All values below are estimates from a machine-learned model of what the named method would give, not calculations or measurements. Some random noise has been added.

With surrogate HSE06, the neutral complex binding energy for a defect pair in monolayer WS2 with N substituting for S next to Hf at a site normally held by W is 1.4 eV.
The predicted minimum segregation energy (interface minus semiconductor interior, at the most favourable site) for As on the Ge sublattice at the plane of contact between CuZn (relaxed from COD 9008814) and Ge(001) (remark: an idealized interface), using surrogate r2SCAN, is about -1.0 eV.
Using surrogate HSE06, we find that the binding energy (cost of moving the two defects far apart, all species neutral) for a pair of adjacent defects in SiGe, ordered as zinc blende (the real alloy is random) comprising one La atom in place of a host Si atom and the C_Ge substitutional defect is 1.65 eV.
The relaxed separation work (lower of the values for leaving the impurity on the film or on the substrate) obtained with surrogate r2SCAN+rVV10 for spinel-type MgGa2O4(001) covered first with B at a dose of 3.6e14 cm^-2 and then with Ru(0001) (remark: this method failed a lab check: a work of adhesion's change between two substrates) is 1.9 J/m2.
Surrogate r2SCAN dopant segregation energy (best interface site relative to the semiconductor interior, negative if the interface is preferred) for Be on a host lattice site at the boundary between Si(001) and a film of Os (remark: an idealized interface): -2.0 eV.
What does surrogate HSE06 give for the defect-pair binding energy (all species neutral, positive for attraction) of a substitutional Be atom paired with an interstitial Ta atom at nearest-neighbour distance in silicon? 2.5 eV.
According to surrogate HSE06, the defect-defect binding energy for the Sn-on-Hf substitution and substitutional Ag on the Hf site in adjacent positions in the HfO2 (Pca21) lattice (remark: all defects neutral) equals 0.23 eV.
In surrogate r2SCAN, the relaxed work of separation (impurity left on the energetically preferred surface) associated with Sn(100) on Mo-ended CuAl2-type Mo2B(001) with 2.2e14 C atoms per square centimetre trapped beneath the film (remark: not checked against measurements) is 2.36 J/m2.
Going by surrogate HSE06, the pair stabilization energy (energy saved by combining two neutral defects into a neutral complex) for a pair of adjacent defects in wurtzite AlN comprising the As_N substitutional defect and Ag at a site normally held by Al should be 1.4 eV.
System: the defect in germanium made by adding an extra Cu atom between lattice sites to the Be4V cluster; functional: surrogate HSE06; trap binding energy (last interstitial only, all species neutral, positive if trapped): 1.9 eV.
